Ca11Si9As16 (#1); ML-r2SCAN meta-GGA (remark: without LO-TO splitting); top optical phonon: 486 cm⁻¹